Estimates, from a fitted model

ML-estimated volume per atom [Å³ per atom]:
CsB<sub>6</sub>U<sub>4</sub>Cl<sub>6</sub>O<sub>8</sub>, 18.60